Estimates for ideal, clean interfaces

formula & method & remark & work of interfacial separation [J m-2] \\
\hline
hexagonal Co(10$\bar{1}$0)/Bi$_2$Al$_4$O$_9$(100) interface & estimated r2SCAN+rVV10 & this method failed a lab check: work of separation & 0.6 \\
Cs$_2$ZrCl$_6$(110)/Gd$_2$Ti$_2$O$_7$(110) interface & estimated r2SCAN+rVV10 & - & 0.5 \\